Machine-learning estimates, not calculations

Within estimated r²SCAN+rVV10, a TaSi2(10-11)/AgI(110) junction (remark: this method failed a lab check: work of separation) is found to have an interface separation energy of 0.92 J/m².